Rough figures, taken from calculations and perturbed at random.

At the approximate r²SCAN level, the pair binding energy (Ga$_{\mathrm{Hf}}^{0}$ + La$_{\mathrm{Hf}}^{+}$ → (Ga$_{\mathrm{Hf}}$-La$_{\mathrm{Hf}}$)$^{+}$, energy released on pairing) for a gallium-on-hafnium substitution complexed with a lanthanum-on-hafnium substitution (GaHf–LaHf) in ZrHfO$_4$ (Pc, compositionally ordered alloy) (remark: the host may rearrange around Ga_Hf–La_Hf(+1); a lower state of Ga_Hf–La_Hf(+1) may be missing; the host may rearrange around La_Hf(+1)) is 1.29 eV.
Our approximate HSE estimate of the pair binding energy (neutral pair from neutral constituents, energy released on pairing) for a magnesium-on-boron substitution complexed with a nitrogen monovacancy (MgB–VN) in c-BN (remark: v_N can rearrange into a lower defect) is about 7.53 eV.
The entry for a carbon-on-oxygen substitution complexed with an interstitial hydrogen atom (C$_{\mathrm{O}}$–H$_{\mathrm{i}}$) in monoclinic HfO$_2$ (remark: C_O–H_i(+5) may not be converged) records the approximate r²SCAN metastable (5+/4+) thermodynamic transition level above the valence band edge as about 1.6 eV.
Modelling Sn on Zn's site next to a vacancy of O in wurtzite ZnO (P63mc) (remark: Sn_Zn–v_O(+4) may not be converged) with approximate PBE0, one finds that the (4+/2+) thermodynamic transition level above the valence band edge is about 0.90 eV.
